Sr2TiGeO6 [Fm-3m] by ML-DFT (r2SCAN) → shear modulus 125 GPa
NbRuPd [Cmcm, #63] by ML-DFT (r2SCAN) → shear modulus 74 GPa